Neural-network predictions for possibly hypothetical materials (not simulated directly)

PtTe2 on c-BN(110) / ML-r2SCAN with HSE06 band edges (remark: this method failed a lab check) / barrier height Φ_Bn: 2.39 eV
interface between CaMg2 and silicon(110), with interfacial Hf / ML-r2SCAN with HSE06 band edges (remark: this method failed a lab check) / barrier height Φ_Bn: 0.41 eV
interface between rhodium monoarsenide and α-Ga2O3(0001) / ML-r2SCAN with HSE06 band edges (remark: this method failed a lab check) / barrier height Φ_Bn: 1.92 eV
interface between YPt3 and 6H-SiC(000-1) / ML-r2SCAN with HSE06 band edges (remark: this method failed a lab check) / barrier height Φ_Bn: 0.96 eV
interface between Y3Au2 and 3C-SiC(110) / ML-r2SCAN with HSE06 band edges (remark: this method failed a lab check) / barrier height Φ_Bn: 0.62 eV
interface between ScNi2 and In2AsP(001) / ML-r2SCAN with HSE06 band edges (remark: this method failed a lab check) / barrier height Φ_Bn: -0.22 eV
interface between magnesium and diamond(111) / ML-r2SCAN with HSE06 band edges (remark: this method failed a lab check) / barrier height Φ_Bn: 4.26 eV
interface between vanadium monoboride and zinc oxide (000-1) / ML-r2SCAN with HSE06 band edges (remark: this method failed a lab check) / barrier height Φ_Bn: -0.14 eV
interface between dititanium nitride and silicon(110), with interfacial Be / ML-r2SCAN with HSE06 band edges (remark: this method failed a lab check) / barrier height Φ_Bn: 0.43 eV
ZrVSi on Si(111) / ML-r2SCAN with HSE06 band edges (remark: this method failed a lab check) / barrier height Φ_Bn: 0.35 eV
ScIr2 on c-BN(110) / ML-r2SCAN with HSE06 band edges (remark: this method failed a lab check) / barrier height Φ_Bn: 2.84 eV
Au2Pb on InAlAs2(001) / ML-r2SCAN with HSE06 band edges (remark: this method failed a lab check) / barrier height Φ_Bn: 0.72 eV
interface between scandium dodecaboride and O-terminated diamond(111) / ML-r2SCAN with HSE06 band edges (remark: this method failed a lab check) / barrier height Φ_Bn: 3.18 eV
interface between Pt5Ga3 and InAlAs2(001) / ML-r2SCAN with HSE06 band edges (remark: this method failed a lab check) / barrier height Φ_Bn: 0.62 eV
interface between osmium dioxide and aluminum nitride (10-10) / ML-r2SCAN with HSE06 band edges (remark: this method failed a lab check) / barrier height Φ_Bn: 3.43 eV
MoNi4 on AlN(0001) / ML-r2SCAN with HSE06 band edges (remark: this method failed a lab check) / barrier height Φ_Bn: 2.83 eV
interface between TiCu2Al and α-Ga2O3(11-20) / ML-r2SCAN with HSE06 band edges (remark: this method failed a lab check) / barrier height Φ_Bn: 0.34 eV
interface between IrGe and gallium arsenide (110) / ML-r2SCAN with HSE06 band edges (remark: this method failed a lab check) / barrier height Φ_Bn: 0.72 eV
Mo5Si3 on Ge(110) / ML-r2SCAN with HSE06 band edges (remark: this method failed a lab check) / barrier height Φ_Bn: 0.55 eV
TiPt8 on AlGaN2(0001) / ML-r2SCAN with HSE06 band edges (remark: this method failed a lab check) / barrier height Φ_Bn: 2.48 eV
Zr5Ge3 on AlN(10-10) / ML-r2SCAN with HSE06 band edges (remark: this method failed a lab check) / barrier height Φ_Bn: 2.39 eV
interface between VPd2 and germanium(111) / ML-r2SCAN with HSE06 band edges (remark: this method failed a lab check) / barrier height Φ_Bn: 0.67 eV
interface between Ca5Au2 and H-terminated diamond(001) / ML-r2SCAN with HSE06 band edges (remark: this method failed a lab check) / barrier height Φ_Bn: 3.47 eV
Er3Si5 on H-terminated diamond(111) / ML-r2SCAN with HSE06 band edges (remark: this method failed a lab check; 4f levels left out) / barrier height Φ_Bn: 4.37 eV